Estimated by a model fitted to DFT

crystal & space group & case & method & remark & result \\
\hline
wurtzite ZnO & - & complex of interstitial Zn and Cl at a site normally held by O at nearest-neighbour separation & ML-predicted HSE06 & shallow levels aren't counted & thermodynamic charge transition level (+3/+1) from the valence band 2.31 eV \\
α-quartz SiO2 & P3221 & interstitial O paired with Li at an interstitial site at nearest-neighbour distance & surrogate HSE06 & shallow levels aren't counted & ε(+1/0) above the valence band maximum 2.7 eV \\
SnO & P4/nmm & N_i with charge +1, tetragonal & estimated r2SCAN & - & diffusion barrier 1.25 eV \\
diamond-cubic Ge & - & Ga substituting for Ge next to a C atom at an interstitial site & surrogate HSE06 & - & equilibrium binding energy at the conduction band's bottom 0.31 eV \\
AlN & - & interstitially diffusing Se in charge state -2, wurtzite & surrogate HSE06 & - & migration barrier 1.34 eV \\
zinc-blende InP & F-43m & Al_In-P_In complex & ML-estimated HSE06 & - & binding energy associated with Al_In(0) + P_In(+1) → Al_In–P_In(+1) 0.04 eV \\
TiSi2 & Fddd & Mo hopping via vacancies, C54, on Si's site, paired with a vacancy of Si & ML-predicted r2SCAN & - & hopping barrier for long-range diffusion 1.91 eV \\
Hf0.5Zr0.5O2 in hafnia's polar orthorhombic form, with Hf and Zr in alternate (001) planes & - & S substituting for O next to the N_O substitutional defect & ML-estimated HSE06 & shallow levels aren't counted & transition level above valence band (+1/-1) 2.87 eV \\
CaF2 & Fm-3m & interstitial Sn diffusion, fluorite-type, charge +4 & ML-r2SCAN & - & long-range migration barrier 2.69 eV \\
α-Al2O3 & - & nearest-neighbor pair of a C interstitial and Fe at an Al site & ML-HSE06 & shallow levels aren't counted & transition level below conduction band (+4/+3) 6.67 eV \\
zircon-type HfSiO4 & - & substitutional F on the O sublattice next to Ge at a Hf site & estimated HSE06 & - & pair binding energy at total charge -3 0.23 eV \\
SiGe, ordered as zinc blende (the real alloy is random) & - & Cr interstitial [-1] & surrogate r2SCAN & - & energy barrier for diffusion (excluding formation) 0.76 eV \\
TiO2 & I41/amd & migration of interstitial W, anatase, charge +2 & ML-predicted r2SCAN & - & migration barrier 1.72 eV \\
zinc-blende ZnSe & - & substitutional C on the Se site with a single Fe interstitial as its nearest neighbour & ML-predicted HSE06 & shallow levels aren't counted & transition level for +1/0 relative to the VBM 0.34 eV \\
YF3 & Pnma & +2 state of interstitially diffusing Zr, orthorhombic & ML-predicted r2SCAN & - & migration barrier 1.87 eV \\
β-Ga2O3 & - & substitutional P on the O sublattice diffusing with a O vacancy [+1] & ML-r2SCAN & - & migration barrier 2.43 eV \\
MgO & Fm-3m & F on O's site next to interstitial vanadium (V, which isn't a vacancy) & ML-predicted HSE06 & - & E$_{bind}$ (energy cost of separating the pair) for F$_\text{O}^{1+}$ + vanadium$_\text{i}^{0}$ -> (F$_\text{O}$–vanadium$_\text{i}$)$^{1+}$ 0.35 eV \\
bixbyite Y2O3 & - & Ga_O-V_O pair & ML-predicted HSE06 & - & binding energy of the complex formed via Ga_O(-1) + v_O(-1) → Ga_O–v_O(-2) 0.82 eV \\
4H-SiC & - & C vacancy with the In_Si substitutional defect as its nearest neighbour & ML-HSE06 & shallow levels aren't counted & location of ε(-1/-2) above the valence band edge 3.1 eV \\
TiN & Fm-3m & Au migration by the vacancy mechanism, rock-salt, on N's site, paired with a vacancy of N & ML-predicted r2SCAN & - & diffusion barrier 3.58 eV \\
GaSb & F-43m & vacancy-mediated Zr_Ga (V_Ga partner) [+1], zinc-blende & ML-predicted r2SCAN & - & rate-limiting migration barrier 1.93 eV \\
WC-type TaN & - & K_Ta–V_Ta complex & ML-predicted r2SCAN & - & migration enthalpy 3.99 eV \\
wurtzite GaN & P63mc & Ni at a Ga site next to a Re_Ga substitution & estimated HSE06 & - & fixed-charge binding energy (q = +2) 0.88 eV \\
diamond cubic Si & Fd-3m & Ni interstitial paired with interstitial N at nearest-neighbour distance & ML-estimated HSE06 & - & binding energy (positive if they attract) (N_i(+1) + Ni_i(0) → N_i–Ni_i(+1)) 0.76 eV \\
monoclinic HfO2 & P21/c & one Li atom in place of a host Hf atom paired with a single F interstitial at nearest-neighbour distance & ML-estimated HSE06 & - & pair binding energy (Li_Hf(-1) + F_i(-1) → Li_Hf–F_i(-2)) 1.5 eV \\
A-type La2O3 & - & Nb_La substitutional defect in the first coordination shell of the Mn_i defect & ML-estimated HSE06 & - & neutral-state association energy 1.06 eV \\
quartz-type GeO2 & - & Sc on Ge's site next to interstitial H & ML-HSE06 & - & binding energy (positive if they attract) (Sc_Ge(-1) + H_i(+1) → Sc_Ge–H_i(0)) 1.41 eV \\
zinc-blende GaAs & - & nearest-neighbor pair of a Li atom at an interstitial site and Se in place of one As atom & surrogate HSE06 & shallow levels aren't counted & +2/0 level, VBM-referenced 1.2 eV \\
β-Si3N4 & - & vacancy of Si next to interstitial Li & surrogate HSE06 & - & binding energy associated with v_Si(-4) + Li_i(+1) → v_Si–Li_i(-3) 5.13 eV \\
fluorite CeO2 & - & Si_O-V_O pair & ML-HSE06 & - & binding energy (positive if they attract) (between neutral defects) 1.73 eV \\
zircon-type ZrSiO4 & - & Ge occupying one Zr site and substitutional F on the O site on neighbouring sites & ML-estimated HSE06 & - & complex binding energy, F_O(+1) + Ge_Zr(0) → F_O–Ge_Zr(+1) 0.36 eV \\
diamond (C) & - & N on C's site next to O on C's site & surrogate HSE06 & shallow levels aren't counted & transition level for 0/-1 relative to the VBM 3.42 eV \\